# Machine-learning estimates for possibly hypothetical materials

crystal, space group, method, result
RaIn2TeS4, I222, ML-r2SCAN shifted to the HSE06 gap, optical absorption edge at 10 μm⁻¹ (direct transitions only) 2.76 eV
BiSbS, C2/m, ML-r2SCAN+rVV10, elastic constant C66 16.3 GPa
Hf10Mg5Ti12, Pnma, ML-r²SCAN, elastic constant C12 56 GPa
W2MoCoSi3, Cmcm, ML-r²SCAN, colour parameter L* 76.6